Estimates for ideal, clean interfaces

Compound, Functional, Remark, Work of separation [J/m²]
hexagonal TaSi2(10-11)/cubic V3Sn(100) junction, surrogate r²SCAN+rVV10, -, 4.05
FeB-type TiB(001)/β-BaB2O4(11-20) junction, surrogate r²SCAN+rVV10, this method failed a lab check: work of separation, 1.59
full-Heusler Co2FeAl(110)/tetragonal AgAlS2(103) junction, surrogate r²SCAN+rVV10, this method failed a lab check: work of separation, 1.76
orthorhombic Zr2Se(010)/hexagonal NdGa2(0001) junction, surrogate r²SCAN+rVV10, -, 2.45
hexagonal Co(10-10)/monoclinic Ni5Ge3(110) junction, surrogate r²SCAN+rVV10, -, 3.41
orthorhombic Ru4Si3(001)/cubic NbN(100) junction, surrogate r²SCAN+rVV10, -, 2.65
cubic LaAlO3(110)/orthorhombic CdP2(110) junction, surrogate r²SCAN+rVV10, -, 0.72
R-3 ZnPtF6(01-12) on Cmc21 Si2N2O(100), surrogate r²SCAN+rVV10, -, 2.54
orthorhombic Li2PdO2(001)/trigonal BaMg2P2(0001) junction, surrogate r²SCAN+rVV10, -, 1.3
β-Mn-type Mo3Al2C(100)/orthorhombic V3B4(001) junction, surrogate r²SCAN+rVV10, -, 5.85
hexagonal ZrB2(0001)/hexagonal Ti(10-11) junction, surrogate r²SCAN+rVV10, -, 7.58
Pm-3m Cu3Au(110) on P-3m1 SiTe2(0001), surrogate r²SCAN+rVV10, -, 1.53